Estimates, from a fitted model

Columns: ML-estimated energy of formation [eV/atom]; ML-estimated linear thermal expansion coefficient [10⁻⁶ K⁻¹]; ML-estimated thermal conductivity [W m⁻¹ K⁻¹]; ML-estimated Debye temperature θ_D [K]
Ni2Pd | -0.03 13.3 110 372
BaY2ZnS5 | -2.13 13.9 1.16 308
Rb2TiI6 | -1.26 38.0 0.451 109
Ca3AlF9 | -4.14 15.8 2.82 469
NiRh2O4 | -1.04 7.4 7.5 367
LiBaN | -0.57 15.7 2.05 239
molybdenum tetrafluoride (No. 139) | -2.49 17.4 4.45 327
As0.16P0.84 | -0.03 9.0 12.4 288
Zr2Pt | -0.83 11.1 9.3 204
Y3Tl3NiS7 | -1.44 14.8 1.00 220
BiS0.3Se0.7I | -0.37 22.0 0.58 130
bismuth selenochloride | -0.67 20.4 0.98 149
GeRuO4 | -1.51 5.6 12.3 603
Ti0.0465Zr0.8835S2 | -1.75 13.6 6.2 277
MgHBrO | -1.91 20.2 2.84 329
Cd2N6 | 0.53 20.6 2.96 237
Y5In3 | -0.54 13.9 1.90 221
Sr4Sb2O (No. 139) | -1.72 16.5 1.14 242
K2H2MoO5 | -1.83 31.0 1.51 275
Mg0.01Cu0.99AsO5.5H4 | -1.14 12.7 2.77 391
Sr3Dy12Ti3Te14Se13 | -1.68 14.3 0.56 208
CdLi10SO9 | -2.09 19.4 2.14 563
HO3 | -0.03 38.9 2.64 270
Ti2TeO6 | -2.55 9.2 2.20 464
Nb2Te5 | -0.45 12.8 4.28 189
BaAg4Ge4S2O17 | -1.61 10.8 1.07 312
BaZnC2O6 | -2.12 16.9 1.95 363
NaSiNO5 | -1.63 21.8 2.68 484
ScRh2Ge | -1.00 11.3 21.8 366
HoAgF4 | -3.27 17.3 1.41 280
CsAs10 | -0.12 21.5 1.36 177
Ta0.2805Zr0.0495Fe0.45Al0.22 | -0.31 8.6 7.2 420